Q: What does an ML model of the bands' velocities (r2SCAN, with PBEsol's spin-orbit correction) give for TaNbCr2C3 (P4/mmm)?
A: The r2SCAN plasma frequency is 2.93 eV.

Task: estimate the ML-r2SCAN result for Eu2Ir2O7 (Fd-3m).
Answer: free-carrier plasma frequency 1.24 eV

Q: What does ML-r2SCAN give for Y3SiN (Cmcm)?
A: The free-carrier plasma frequency is 2.79 eV.

Q: What does ML-r2SCAN give for Hf₂Mg₄Al₁₀In₅ (Pnnm, orthorhombic)?
A: The free-carrier plasma frequency is 4.06 eV.

Q: What does ML-r2SCAN give for TiGa₂Sn₂ (Pn3̄m, cubic)?
A: The free-carrier plasma frequency is 5.27 eV.

Task: estimate the ML-r2SCAN result for La3Mg4Sn4 (Immm).
Answer: free-carrier plasma frequency 2.44 eV

Task: estimate the ML-r2SCAN result for NaBi₂ (Immm, orthorhombic).
Answer: free-carrier plasma frequency 6.74 eV

Task: estimate the ML-r2SCAN result for Y₈TeZn₂ (C2/m, monoclinic).
Answer: free-carrier plasma frequency 1.66 eV